Estimated by a model fitted to DFT

monoclinic HfO2, Si on the O sublattice directly beside an extra O atom between lattice sites by estimated HSE06 => stabilization energy of the pair in Si_O(+6) + O_i(0) → Si_O–O_i(+6) 2.12 eV
Sc2O3 (space group Ia-3), Sb migration by the interstitial mechanism, bixbyite, charge +5 by ML-predicted r2SCAN => activation energy for migration 2.43 eV
SiO2 (space group P3221), fluorine migration by the interstitial mechanism, α-quartz, charge +1 by ML-predicted r2SCAN => rate-limiting migration barrier 1.22 eV
rutile SnO2, Be atom at an interstitial site beside substitutional Sb on the Sn sublattice by ML-estimated HSE06 => binding energy with the Fermi level at the conduction band's bottom -0.42 eV